# Approximate values from a learned model for known or invented materials

Crystal, Symmetry, Functional, Predicted band gap [eV]
Si13H10IrRuO6, P-1, ML-hybrid DFT (HSE06), 2.24